Surrogate-model predictions

estimated HSE06 run on zinc-blende GaP, Ru interstitial in the +3 charge state finished: long-range migration barrier = 1.56 eV
ML-estimated HSE06 run on monoclinic HfO2 (P21/c), S-on-O substitution with K occupying one Hf site as its nearest neighbour (remark: shallow levels aren't counted) finished: -1/-3 charge-state transition energy above the VBM = 3.02 eV
surrogate HSE06 run on In0.5Ga0.5As, with In and Ga in alternate (001) planes (the real alloy is mostly random), substitutional P on the Ga site adjacent to the Sn-on-In substitution finished: neutral-state association energy = 0.09 eV
ML-estimated HSE06 run on 3C-SiC, first-neighbour pair formed by a vacancy on the Si sublattice and a single Ge atom replacing Si finished: binding energy (positive if they attract) (between neutral defects) = -0.03 eV
ML-HSE06 run on rock-salt MgO, nearest-neighbor pair of a Cr interstitial and a Cl atom at an interstitial site finished: charge-conserving binding energy for Cl_i(+1) + Cr_i(+3) → Cl_i–Cr_i(+4) = -0.96 eV
ML-predicted r2SCAN run on zinc-blende ZnS, mobile interstitial Pd in charge state +1 finished: activation energy for migration = 0.32 eV
ML-estimated HSE06 run on ZnTe (F-43m), diffusing H interstitials in charge state +1, zinc-blende finished: hopping barrier for long-range diffusion = 0.52 eV
ML-HSE06 run on cuprite (Cu2O), Mg on Cu's site next to Sn on Cu's site finished: binding energy of the pair in charge state 0 = 0.73 eV